A fitted model's guesses for possibly hypothetical materials (not first-principles results)

film of CuPd(110) on tetragonal zirconia-type HfO2(001) | ML-r²SCAN+rVV10 with HSE06 band edges | n-type barrier height: 2.07 eV
film of RuAl(110) on LiNbO3(11−20) | ML-r²SCAN+rVV10 with HSE06 band edges | n-type barrier height: 1.06 eV
Au(111) on Ca-ended CaSnO3(010) (orthorhombic perovskite structure) | ML-r²SCAN+rVV10 with HSE06 band edges | n-type barrier height: 1.62 eV
film of Ag(001) on La2SiO5(−101) | ML-r²SCAN+rVV10 with HSE06 band edges | n-type barrier height: 2.81 eV
film of CuPd(110) on α-silicon nitride-type Si3N4(0001) | ML-r²SCAN+rVV10 with HSE06 band edges | n-type barrier height: 4.19 eV
film of CoAl(110) on ZnTiO3(10−14) | ML-r²SCAN+rVV10 with HSE06 band edges | n-type barrier height: 1.24 eV
Ti(0001) on Al2SiO5(001) (andalusite structure) | ML-r²SCAN+rVV10 with HSE06 band edges | n-type barrier height: 2.68 eV
film of K(110) on Y2Si2O7(110) | ML-r²SCAN+rVV10 with HSE06 band edges | n-type barrier height: 1.23 eV
Os(0001) on CdF2(110) (fluorite structure) | ML-r²SCAN+rVV10 with HSE06 band edges | n-type barrier height: 0.82 eV
film of Ag(001) on Li-ended LiAlO2(101) | ML-r²SCAN+rVV10 with HSE06 band edges | n-type barrier height: 2.90 eV
film of Zn(0001) on BaO(001) | ML-r²SCAN+rVV10 with HSE06 band edges | n-type barrier height: 1.25 eV
Pt(001) on KBr(001) (rock salt structure) | ML-r²SCAN+rVV10 with HSE06 band edges | n-type barrier height: 2.69 eV
film of Ag(111) on YTaO4(010) | ML-r²SCAN+rVV10 with HSE06 band edges | n-type barrier height: 1.19 eV
film of Sn(100) on BaSO4(100) | ML-r²SCAN+rVV10 with HSE06 band edges | n-type barrier height: 3.23 eV
film of Nb(110) on PbWO4(101) | ML-r²SCAN+rVV10 with HSE06 band edges | n-type barrier height: 1.25 eV
film of CuPd(110) on HfSiO4(100) | ML-r²SCAN+rVV10 with HSE06 band edges | n-type barrier height: 3.00 eV